Estimates for ideal, clean interfaces

With ML-estimated r2SCAN+rVV10, we obtain for P-3m1 SrZn2P2(0001) on R-3m Sr3P2O8(0001) a work of separation per unit area of 0.53 J/m2.
With ML-estimated r2SCAN+rVV10, we obtain for Y4C5 (100) covered by MnIr (110) a work of separation per unit area of 2.43 J/m2.
With ML-estimated r2SCAN+rVV10, we obtain for F-43m BAs(111)B on P63/mmc InGaO3(0001) a work of separation per unit area of 3.14 J/m2.
Calculations on ScPt (110) covered by Pt (110) with ML-estimated r2SCAN+rVV10 yield a work of separation per unit area of 4.28 J/m2.
With ML-estimated r2SCAN+rVV10, we obtain for Cu3TaSe4 (110) covered by TaSe3 (001) (remark: this method failed a lab check: work of separation) a work of separation per unit area of 0.46 J/m2.
With ML-estimated r2SCAN+rVV10, we obtain for HgIn (10-14) covered by PdGe (111) a work of separation per unit area of 1.92 J/m2.
Calculations on Be(0001) on Al2SiO5(101) (andalusite structure) with ML-estimated r2SCAN+rVV10 (remark: this method failed a lab check: a work of adhesion's change between two substrates) yield an interface separation energy of 1.04 J/m2.
With ML-estimated r2SCAN+rVV10, we obtain for TaN (10-10) [P-6m2] covered by Co2MnSi (111) a work of separation per unit area of 2.99 J/m2.
With ML-estimated r2SCAN+rVV10, we obtain for CoF2 (100) covered by CdZnTe2 (100) [zincblende (110)] a work of separation per unit area of 0.56 J/m2.
Calculations on CsS (010) covered by Pt (111) with ML-estimated r2SCAN+rVV10 (remark: this method failed a lab check: work of separation) yield a work of separation per unit area of 1.4 J/m2.
With ML-estimated r2SCAN+rVV10, we obtain for Ta-terminated TaN (10−11) (tungsten carbide structure) covered by Be (0001) (remark: this method has passed no lab check, and failed one on pairs that react) an interface separation energy of 4 J/m2.
With ML-estimated r2SCAN+rVV10, we obtain for InGaO3 (0001) covered by ScAl3N4 (010) [wurtzite (11-20)] a work of separation per unit area of 2.74 J/m2.
Calculations on P-3m1 MgO2H2(0001) on Pmmm KAuO2(001) with ML-estimated r2SCAN+rVV10 yield a work of separation per unit area of 0.26 J/m2.
With ML-estimated r2SCAN+rVV10, we obtain for Pd(111) on O-ended PdCoO2(0001) (delafossite structure) (remark: this method has passed no lab check, and failed one on pairs that react) an interface separation energy of 2.92 J/m2.
With ML-estimated r2SCAN+rVV10, we obtain for Cu3VSe4 (100) covered by SrTiO3 (100) a work of separation per unit area of 1.01 J/m2.
Calculations on Ba2PbO4 (001) covered by Ba2CaWO6 (110) with ML-estimated r2SCAN+rVV10 yield a work of separation per unit area of 2.16 J/m2.
Calculations on AlInN2 (010) [wurtzite (10-10)] covered by ThN (100) with ML-estimated r2SCAN+rVV10 (remark: this method failed a lab check: work of separation) yield a work of separation per unit area of 2.23 J/m2.
With ML-estimated r2SCAN+rVV10, we obtain for Pmmn TaNi3(010) on P-3m1 CaCd2As2(0001) (remark: this method failed a lab check: work of separation) a work of separation per unit area of 2.41 J/m2.
With ML-estimated r2SCAN+rVV10, we obtain for BaO (110) (rock salt type) covered by Ca (111) (remark: this method failed a lab check: a work of adhesion's change between two substrates) an interface separation energy of 1.06 J/m2.
With ML-estimated r2SCAN+rVV10, we obtain for Ti2GaC (10-10) covered by TaAs (101) a work of separation per unit area of 1.88 J/m2.
Calculations on YGe (001) covered by ZrTe2 (0001) with ML-estimated r2SCAN+rVV10 yield a work of separation per unit area of 0.86 J/m2.
With ML-estimated r2SCAN+rVV10, we obtain for SrHCl (001) covered by CuAl2 (110) (remark: this method failed a lab check: work of separation) a work of separation per unit area of 0.34 J/m2.
With ML-estimated r2SCAN+rVV10, we obtain for SrCaSi (100) covered by TaSb2 (001) (remark: this method failed a lab check: work of separation) a work of separation per unit area of 1.78 J/m2.
With ML-estimated r2SCAN+rVV10, we obtain for ZrN (100) covered by IrSi (101) a work of separation per unit area of 2.54 J/m2.
With ML-estimated r2SCAN+rVV10, we obtain for Pm-3m MgAu(111) on P4/nmm BiOI(001) (remark: this method failed a lab check: work of separation) a work of separation per unit area of 0.53 J/m2.
Calculations on ScPt3 (111) covered by Rh2P (111) with ML-estimated r2SCAN+rVV10 yield a work of separation per unit area of 3.05 J/m2.
With ML-estimated r2SCAN+rVV10, we obtain for SrSe (100) covered by PdAs2 (100) (remark: this method failed a lab check: work of separation) a work of separation per unit area of 0.6 J/m2.
Calculations on P63/mmc Zr2InN(0001) on Pna21 MgGeN2(100) with ML-estimated r2SCAN+rVV10 (remark: this method failed a lab check: work of separation) yield a work of separation per unit area of 2.96 J/m2.
With ML-estimated r2SCAN+rVV10, we obtain for bcc W (111) covered by LuRh2 (111) a work of separation per unit area of 4.94 J/m2.
With ML-estimated r2SCAN+rVV10, we obtain for P6/mmm BaAg5(10-10) on P212121 BaSiO3(001) (remark: this method failed a lab check: work of separation) a work of separation per unit area of 0.99 J/m2.
With ML-estimated r2SCAN+rVV10, we obtain for GdTaO4 (11-1) covered by Sr4P2O (001) a work of separation per unit area of 0.78 J/m2.
With ML-estimated r2SCAN+rVV10, we obtain for NdPt2 (111) covered by Zr2InN (0001) a work of separation per unit area of 3.51 J/m2.